Estimated by a model fitted to DFT

Compound  Space group  System  Functional  Pair binding energy at total charge -2 [eV]
monoclinic HfO2  P21/c  In on Hf's site next to Li on Hf's site  estimated HSE06  0.28